Estimated by a model fitted to DFT

ML-estimated HSE06 hybrid DFT gives the Mn_Si-Feᵢ complex in β-Si₃N₄ (remark: shallow levels aren't counted) a (0/-1) level relative to the valence band maximum of 2.87 eV. surrogate HSE06 hybrid DFT gives interstitial W (Wᵢ) diffusion in ZnS in #216 (zinc-blende, q = +2) a migration barrier of 1.17 eV. ML-estimated HSE06 hybrid DFT gives the Fe_Al-Oᵢ complex in alpha-Al₂O₃ in #167 (remark: shallow levels aren't counted) a (+2/+1) level's depth below the conduction band minimum of 7.6 eV. surrogate HSE06 hybrid DFT predicts that the Se_O-Ti_Hf complex in baddeleyite-type HfO₂ has an E_bind (energy cost of separating the pair) for Se_O⁰ + Ti_Hf⁻² -> (Se_O-Ti_Hf)⁻² of 0.74 eV. ML-predicted HSE06 hybrid DFT predicts that the Liᵢ-Liᵢ complex in Si (remark: shallow levels aren't counted) has a (+2/0) level's depth below the conduction band minimum of 0.18 eV. estimated HSE06 hybrid DFT gives the F_O-Y_Ga complex in β-Ga₂O₃ in #12 an E_bind (energy cost of separating the pair) for F_O⁺¹ + Y_Ga⁰ -> (F_O-Y_Ga)⁺¹ of 0.16 eV. ML-estimated HSE06 hybrid DFT gives the Ga_Be-P_Be complex in wurtzite BeO in #186 an E_bind (energy cost of separating the pair) for E_F at the CBM of -1.23 eV. estimated HSE06 hybrid DFT gives diffusion of the As_Y-V_Y complex in Y₂O₃ in #206 (bixbyite, q = -1) a migration barrier of 2.8 eV. ML-estimated HSE06 hybrid DFT predicts that the C_Ge-Niᵢ complex in Ge has an E_bind (energy cost of separating the pair) for E_F at the CBM of 0.21 eV. ML-predicted HSE06 hybrid DFT gives the P_C-Cuᵢ complex in C in #227 (remark: shallow levels aren't counted) a (+1/0) level relative to the valence band maximum of 2.77 eV. ML-estimated HSE06 hybrid DFT gives the V_O-Beᵢ complex in ordered Hf₀.₅Zr₀.₅O₂ in #7 (ordered arrangement of the alloy atoms) an E_bind (energy cost of separating the pair) for V_O⁺² + Beᵢ⁺² -> (V_O-Beᵢ)⁺⁴ of -0.33 eV. ML-estimated HSE06 hybrid DFT predicts that Mg migration by the vacancy mechanism in SiC in P63mc (4H, on C's site, paired with a vacancy of C, charge -1) has a migration barrier of 5.03 eV.